# Machine-learning estimates

ScAlCO (10-11) [R-3m] with a Li (110) [Im-3m] overlayer | ML-r2SCAN+rVV10 with HSE06 band edges (remark: this method failed a lab check) | Schottky barrier to the valence band: 0.7 eV
MgBe4S5 (P3m1) | ML-r2SCAN | splitting of the top two valence bands: 0.00 eV
BaGaIrS (Cmmm, no. 65) | ML-r2SCAN | real relative permittivity (n² − k²) at 633 nm: 5
SrF2 (111) [Fm-3m]/Mg2Sn (111) [Fm-3m] interface | ML-r2SCAN+rVV10 with HSE06 band edges | conduction band discontinuity ΔEc (positive if higher in the film): 1.6 eV
Li2Mn12Co5O19 (Pmma) | ML-r2SCAN+U | Young's modulus of elasticity: 187 GPa
Ba5P4 (Cmce) | ML-r2SCAN+rVV10 and r2SCAN | hole polaron binding energy: 39 meV
PtSi4Zn (F-43m, no. 216) | ML-r2SCAN | ε2 at 5 eV excluding the intraband (Drude) term: 12
Nb2Ni3Pt4Ru2Sn9 (P4/mmm, no. 123) | ML-r2SCAN | total DOS at the Fermi energy calculated with SOC: 0.44 per eV per atom